compound & symmetry & method & remark & result \\
\hline
Cu2ZnO3 & P-3m1 & ML-r²SCAN shifted to the HSE06 gap & - & ideal solar cell efficiency η (thickness L = 0.5 μm, direct absorption) 4.2 % \\
BiInSc$_{6}$SbTe$_{3}$ & P$\bar{6}$m2, no. 187 & ML-r2SCAN meta-GGA & - & colour parameter L* 68.0 \\
non-crystalline 78TiO$_{2}$–9.9B$_{2}$O$_{3}$–12.1SiO$_{2}$ (mol%) & - & ML-r²SCAN+rVV10 & a learned potential made the glass & average bond length d$_{avg}$ 1.832 Å \\
Mn$_{2}$Mg$_{3}$SrO$_{8}$ & P4mm, no. 99 & ML-r²SCAN+U & - & electron effective mass in the ab plane 0.61 m_e \\